Formula & Space group & Method & Spin splitting of the conduction band [meV] \\
\hline
cubic Cs3CaGe2F9 & P2_13 & ML-r2SCAN with spin–orbit coupling & 1.4 \\